Machine-learning estimates, not calculations

crystal & space group & system & functional & remark & result \\
\hline
wurtzite ZnO & P63mc & Li on Zn's site next to interstitial F & ML-hybrid DFT (HSE06) & shallow levels aren't counted & ε(−/2−) − E_v 1.53 eV \\
β-Si3N4 & - & Ba-B pair (BaSi–BSi) & ML-predicted hybrid DFT (HSE06) & shallow levels aren't counted & ε(2−/3−) − E_v 3.37 eV \\
Si & - & Mn-Mg pair (Mn_i–Mg_Si) & estimated hybrid DFT (HSE06) & shallow levels aren't counted & acceptor ionization energy (0/−) 1.11 eV \\
ordered Hf0.5Zr0.5O2 & Pc & C-Re pair (C_i–Re_Zr), ordered alloy & ML-predicted hybrid DFT (HSE06) & shallow levels aren't counted & ε(−/2−) − E_v 4.09 eV \\
4H-SiC & P63mc & vanadium on the Si site paired with Ga on the C site & ML-predicted hybrid DFT (HSE06) & shallow levels aren't counted & ε(2+/+) − E_v 0.23 eV \\
tetragonal SrTiO3 & I4/mcm & Se-Mo pair (SeO–MoTi) & ML-hybrid DFT (HSE06) & shallow levels aren't counted & ε(+/0) − E_v 3 eV \\
cubic Sc2O3 & Ia-3 & Li-K pair (Li_i–K_Sc) & estimated hybrid DFT (HSE06) & shallow levels aren't counted & ε(2+/+) − E_v 0.38 eV \\
cubic diamond (C) & - & Ni-Si pair (Ni_i–Si_C) & ML-hybrid DFT (HSE06) & shallow levels aren't counted & ε(+/0) − E_v 2.17 eV \\
alpha-quartz GeO2 & P3121 & Ta-Cl pair (TaGe–ClO) & ML-estimated hybrid DFT (HSE06) & shallow levels aren't counted & ε(2+/+) − E_v 3.92 eV \\
GaAs (gallium arsenide) & - & Mn-Ga pair (MnGa–GaAs) & ML-hybrid DFT (HSE06) & shallow levels aren't counted & ε(−/2−) − E_v 0.94 eV \\
ferroelectric orthorhombic HfO2 & - & Be-Sn pair (Be_i–Sn_Hf) & ML-hybrid DFT (HSE06) & shallow levels aren't counted & ε(2−/4−) − E_v 5.71 eV \\
monoclinic Ga2O3 & - & Cl-Ca pair (Cl_i–Ca_Ga) & ML-estimated hybrid DFT (HSE06) & shallow levels aren't counted & ε(+/0) − E_v 0.57 eV \\
alpha-Al2O3 & - & In-Cl pair (InAl–ClO) & ML-hybrid DFT (HSE06) & shallow levels aren't counted & ε(2+/+) − E_v 0.11 eV \\
AlN (aluminum nitride) & - & Ni-Li pair (NiAl–LiAl) & ML-estimated hybrid DFT (HSE06) & shallow levels aren't counted & ε(−/2−) − E_v 1.82 eV \\
2H-MoS2 & - & Li-Re pair (Li_i–Re_Mo) & surrogate hybrid DFT (HSE06) & shallow levels aren't counted & ε(+/0) − E_v 1.38 eV \\
Si2N2O & Cmc21 & Nb-F pair (NbSi–FN) & ML-predicted hybrid DFT (HSE06) & shallow levels aren't counted & acceptor ionization energy (0/−) 4.22 eV \\